crystal & symmetry & case & theory & energy of formation [eV] \\
\hline
monoclinic NiY₂Ge & #11 & V_Ge⁰ defect, Ge-rich & ML-r2SCAN+rVV10 & 3.3 \\
tetragonal Zn₄HgSe₅ & #119 & V_Se⁰ defect, Se-rich & ML-HSE06 & 2.0 \\